Learned estimates of DFT results:

Ni₃B–GaP(001) interface
functional: ML-r2SCAN
interfacial energy σ: 0.83 J/m^2

K₂PtAs₂ (Cmcm), Pt/K site exchange, charge: 0
functional: ML-r²SCAN+rVV10
defect formation energy E_form of a closely spaced antisite pair: 2.76 eV

LaNi3Pd2 (P6/mmm)
functional: ML-r2SCAN
bare plasma frequency ω_pl: 3.92 eV

amorphous Zn36Si24Mg22Ga18 oxide
functional: ML-r2SCAN
remark: a learned potential made the glass
DC dielectric constant: 9.4

Si14H12Cl4Sn (C2/c)
functional: ML-r²SCAN+rVV10
hole mass: 2.07 m0

β-Al1.5In0.25Ga0.25O3/β-AlGaO3 on β-Al0.75Ga1.25O3(010)
functional: an ML model of a dielectric-dependent hybrid + SOC
remark: this method failed a lab check
CBO (β-AlGaO₃ − β-Al₁.₅In₀.₂₅Ga₀.₂₅O₃): 0.17 eV

amorphous Ta77Ti11La12 oxide
functional: ML-r²SCAN+rVV10
remark: a learned potential made the glass
ΔE_f: -3.16 eV/atom

GaAl₄Sb₅(100) surface (Imm2)
functional: ML-r2SCAN
E_vac − E_VBM: 5.05 eV

D03 LaMg₃(111)/tetragonal Zr₃GeO₈(103)
functional: ML-r²SCAN+rVV10
remark: this method failed a lab check
work of separation: 2.61 J/m^2

Nb2O5 (C2/c), O migration by the vacancy mechanism, charge: -2, path: the easiest
functional: ML-r²SCAN on a learned potential's paths
migration energy: 1.13 eV

In0.25Ga0.75As0.3125Sb0.6875/In0.3125Ga0.6875As0.1875Sb0.8125 on InAs0.9375Sb0.0625(110)
functional: ML-HSE06 + SOC
remark: this method failed a lab check
CBO (In₀.₃₁₂₅Ga₀.₆₈₇₅As₀.₁₈₇₅Sb₀.₈₁₂₅ − In₀.₂₅Ga₀.₇₅As₀.₃₁₂₅Sb₀.₆₈₇₅): 0.15 eV

Ti₁₅Mo₃C₃N₁₂O₂ (P4/nmm)
functional: ML-r2SCAN
remark: without LO-TO splitting
highest optical phonon frequency at Γ: 730 1/cm